These calculated values have been blurred a little, so none is exact

formula; case; theory; remark; charge-conserving binding energy for Ba_Hf(+1) + Ca_Hf(0) → Ba_Hf–Ca_Hf(+1) [eV]
monoclinic HfO2; nearest-neighbor pair of Ca in place of one Hf atom and Ba replacing a Hf atom; approximate HSE06; "the host may rearrange around Ba_Hf–Ca_Hf(+1); a lower state of Ba_Hf–Ca_Hf(+1) may be missing; the host may rearrange around Ba_Hf(+1); a lower state of Ba_Hf(+1) may be missing; the host may rearrange around Ca_Hf(0)"; 1.99